Formula  Space group  Theory  Remark  Predicted smallest direct gap including spin–orbit coupling (SOC) [eV]
LiHoP4O12  C2/c  ML-r2SCAN meta-GGA  4f levels left out  6.84
Cs₂CdCu₂Sn₂HgS₈  I-42m, no. 121  ML-GW (G₀W₀@r2SCAN)  -  1.67